ML-r²SCAN predicts that melt-quenched amorphous (HfO2)0.505(ZrO2)0.221(TiO2)0.221(Ta2O5)0.053 (remark: a learned potential made the glass) has a static relative permittivity of 22.

ML-r²SCAN gives melt-quenched amorphous (TiO2)0.542(Al2O3)0.205(WO3)0.253 (remark: a learned potential made the glass) a static relative permittivity of 15.

ML-r²SCAN gives melt-quenched amorphous SiO2–SnO2 (62 mol% SiO2, 38 mol% SnO2) (remark: a learned potential made the glass) a static relative permittivity of 6.7.

ML-r²SCAN predicts that melt-quenched amorphous Ga2O3–P2O5–CaO (69.7 mol% Ga2O3, 13.8 mol% P2O5, 16.5 mol% CaO) (remark: a learned potential made the glass) has a static relative permittivity of 10.